rhombohedral FeMg₂O₆Ru (R3) by ML-r2SCAN+U → estimated gap slope with log volume 0.72 eV
rhombohedral Be₃HgMnTe₇ (R3m) by ML-r2SCAN+rVV10 and PBEsol+U → largest longitudinal e 0.22 C/m²
MoPdCu2 (Pmmn) by ML-r2SCAN meta-GGA → absorption of a small sphere in water (700 to 1350 nm) 3.42 μm²/μm³
orthorhombic OZr (Cmcm) by ML-r2SCAN meta-GGA → mean interband ε2 from 800 to 2500 nm 12.1
monoclinic CeGaI₂Te₄U (C2/c) by ML-r2SCAN+rVV10 → states at the Fermi level 0.342 per eV per atom
orthorhombic La₄Li₂Mg₂Pd₃Sb (Cmcm) by ML-r2SCAN meta-GGA → cohesive energy 3.82 eV/atom
cubic AsAuMg (F-43m) by ML-r2SCAN meta-GGA → states at Fermi level with spin-orbit coupling 0.103 per eV per atom
tetragonal Ca₄Pt₅Y (P4/mmm) by ML-r2SCAN meta-GGA → elastic constant (C11) 128 GPa